# Estimates from a network trained on simulations (not calculations)

ML-DFT-r2SCAN run on Ge2Si5As5 (#10) finished: shear modulus G = 17.6 GPa
ML-r2SCAN+rVV10 run on Sr2AuSb (R-3m) finished: shear modulus G = 20.4 GPa
ML-DFT-r2SCAN run on YCuOS (P4/nmm) finished: shear modulus G = 43.9 GPa
ML-DFT-r2SCAN run on CeNdNiB8Pt (#43) finished: shear modulus G = 137 GPa